compound	space group	case	functional	remark	result
W-Nb compound W3Nb	Pm-3n	-	ML-DFT (r2SCAN)	probably metallic, and in good metals electrons carry most of the heat	minimum lattice contribution to the thermal conductivity 0.92 W/(m·K)
Sc-Ga compound ScGa2	Cmmm	-	ML-DFT (r2SCAN)	-	bulk modulus (K) 85 GPa
TmAs3O9	P21/m	-	ML-r2SCAN with spin–orbit coupling	-	VB spin splitting 0.00 meV
La-Pt-Ga compound LaPtGa	P4/nmm	neutral missing Pt atom (v_Pt), platinum-rich environment	ML-DFT (r2SCAN)	-	change in net magnetisation 0.00 μB